Surrogate-model predictions for materials that may not exist.

[ML-r²SCAN] Ta3B (space group P2/m): plasma frequency ωp = 4.17 eV
[ML-r²SCAN] film of MnZr on a-HfSiO4 (remark: a learned potential made the glass; this method failed a lab check): WF_eff = 3.87 eV
[ML-r²SCAN] Ta2Si on AlGaAs2(001): γ_int = 1.35 J/m2
[ML-r²SCAN] Ti6NbFe3Ni2Pd5 (space group Immm): modulus of rigidity (G) = 56 GPa